compound  space group  method  splitting of the top two valence bands [eV]
orthorhombic NNa$_2$O$_2$Ta  #36  ML-r²SCAN  0.034